TaS2(0001) [P63/mmc]/GeTe(11-20) [R3m]; ML-r2SCAN+rVV10 with HSE06 band edges (remark: this method failed a lab check); ΦBn 0.81 eV
C(0001) [P63/mmc]/SrO(100) [Fm-3m]; ML-r2SCAN+rVV10 with HSE06 band edges (remark: this method failed a lab check); ΦBn 3.96 eV
ZrB2(11-20) [P6/mmm]/MgGeAs2(100) [I-42d]; ML-r2SCAN+rVV10 with HSE06 band edges (remark: this method failed a lab check); ΦBn 0.88 eV
Ti2AlN(0001) [P63/mmc]/CsS(101) [Immm]; ML-r2SCAN+rVV10 with HSE06 band edges (remark: this method failed a lab check); ΦBn 1.67 eV
NdSe(100) [Fm-3m]/As2Te3(001) [C2/m]; ML-r2SCAN+rVV10 with HSE06 band edges (remark: this method failed a lab check; 4f levels left out); ΦBn 0.04 eV
TaRu(101) [P4/mmm]/RuTe2(100) [Pa-3]; ML-r2SCAN+rVV10 with HSE06 band edges (remark: this method failed a lab check); ΦBn -0.45 eV
Pnma SrRuO3(010) on Pnma SrSnO3(010); ML-r2SCAN+rVV10 with HSE06 band edges (remark: this method failed a lab check); ΦBn 0.82 eV
Im-3m Nb(110) on R-3m RbSmSe2(10-14); ML-r2SCAN+rVV10 with HSE06 band edges (remark: this method failed a lab check; 4f levels left out); ΦBn 0.31 eV
NdZn(110) [Pm-3m]/K2Pt(111) [Fm-3m]; ML-r2SCAN+rVV10 with HSE06 band edges (remark: this method failed a lab check; 4f levels left out); ΦBn 0.02 eV
MgAu(111) [Pm-3m]/ScPO4(110) [I41/amd]; ML-r2SCAN+rVV10 with HSE06 band edges (remark: this method failed a lab check); ΦBn 1.37 eV
Pd(111) [Fm-3m]/PbSe(110) [Fm-3m]; ML-r2SCAN+rVV10 with HSE06 band edges (remark: this method failed a lab check); ΦBn -0.05 eV
Pm-3m LaPd3(111) on C2221 Y3TaO7(110), fit 2; ML-r2SCAN+rVV10 with HSE06 band edges (remark: this method failed a lab check); ΦBn 1.21 eV
Co2Si(101) [Pnma]/TiCoSb(110) [F-43m]; ML-r2SCAN+rVV10 with HSE06 band edges (remark: this method failed a lab check); ΦBn 0.52 eV
P-3m1 Sb2Te(0001) on Pnma Sb2Se3(100); ML-r2SCAN+rVV10 with HSE06 band edges (remark: this method failed a lab check); ΦBn 0.28 eV
Ac(100) [Fm-3m]/Ge(111) [Fd-3m]; ML-r2SCAN+rVV10 with HSE06 band edges (remark: this method failed a lab check); ΦBn 0.49 eV
HfTe3(001) [P21/m]/NbFeSb(100) [F-43m]; ML-r2SCAN+rVV10 with HSE06 band edges (remark: this method failed a lab check); ΦBn 0.58 eV